Predictions of a model fitted to DFT for possibly hypothetical materials (not simulated directly):

At the ML-HSE06 hybrid DFT level, the (100) face of orthorhombic yttrium silver sulfide (YAgS₂) (Pnma) (from the bulk band edges) shows a VBM depth below vacuum of 6.70 eV.

At the ML-HSE06 hybrid DFT level, a monoclinic SbTe₂(31-2) slab (C2/m) (from the bulk band edges) shows a VBM depth below vacuum of 4.93 eV.